Formula, Space group, Functional, Remark, Result
C6H10Br4FeO2, P21/m, ML-HSE06, -, estimated band-gap energy 3.5 eV
cubic SrO(100) contacted by orthorhombic Pd3B(001), -, ML-r2SCAN+rVV10 with HSE06 band edges, this method failed a lab check, electron barrier height 2.3 eV
Fm-3m LaSe(100) on I4/mmm Sr3Ti2O7(001), -, ML-r2SCAN+rVV10 with HSE06 band edges, this method failed a lab check, electron barrier height 0.1 eV
monoclinic Cs5KBr6, "C2/m, No. 12", ML-r2SCAN+rVV10, -, heat of formation -2.0 eV atom⁻¹